Q: What does ML-r2SCAN+rVV10 give for Sr2ZnSbAs [P21/m]?
A: The B$_{0}$ is 37 GPa.

Q: What does ML-DFT (r2SCAN) give for Sr4Ni3Pb4 [R3]?
A: The B$_{0}$ is 46 GPa.

Q: What does ML-r2SCAN+U+rVV10 give for monoclinic BV$_{3}$O$_{9}$ [C2/c]?
A: The B$_{0}$ is 31 GPa.

Q: What does ML-DFT (r2SCAN) give for Ti6CoTc3Ru2 [Fm-3m]?
A: The B$_{0}$ is 211 GPa.